# Learned estimates of DFT results for known or invented materials

## CHKN2 in P212121
ML-r2SCAN+rVV10 results
hole mass (along c): 6.6 m_e

## GdKRb2I6 in No. 5
ML-r2SCAN+rVV10 results
hole mass (along c): 3.4 m_e

## ordered TlTe0.5Se1.5 in No. 50
ML-r2SCAN+rVV10 results
hole mass (along c): 0.65 m_e

## Al5Sb3Se3 in No. 25
ML-r2SCAN+rVV10 results
hole mass (along c): 1.60 m_e

## Ba8ErInSb2P2O5 in P-1
ML-r2SCAN+rVV10 results
hole mass (along c): 1.05 m_e

## Mn3SeO8 in Cmc21
ML-r2SCAN+U results
hole mass (along c): 7.0 m_e

## AlGaBeTe4 in No. 82
ML-DFT-r2SCAN results
hole mass (along c): 0.55 m_e

## SeSF3 in No. 19
ML-DFT-r2SCAN results
hole mass (along c): 5.0 m_e

## La2CoSnO6 in R-3
ML-r2SCAN+U results
hole mass (along c): 3.1 m_e

## Ti4ScY3O14 in No. 15
ML-DFT-r2SCAN results
hole mass (along c): 2.80 m_e

## BeZnHgTe3 in No. 20
ML-r2SCAN+rVV10 results
hole mass (along c): 0.63 m_e

## ordered Y3TiAg3Se3.2S4.8 in No. 2
ML-DFT-r2SCAN results
hole mass (along c): 0.94 m_e

## K3MgCo2F9 in P-3m1
ML-DFT-r2SCAN results
hole mass (along c): 30 m_e

## ordered CsKNpSn1.5Ge1.5 in No. 5
ML-r2SCAN+rVV10 results
hole mass (along c): 2.07 m_e

## LiUCl4 in C2/c
ML-r2SCAN+U results
hole mass (along c): 2.93 m_e

## Cr2PbS4 in No. 59
ML-r2SCAN+U results
hole mass (along c): 1.37 m_e